Predictions of a model fitted to DFT (not calculations):

Mg3Mo2P4W7 (I41/amd) by ML-r2SCAN+rVV10 -> calculated density 11.1 g/cm^3
Ca5P2Se2 (Pbam) by ML-r2SCAN+rVV10 -> estimated minimum direct energy gap 1.63 eV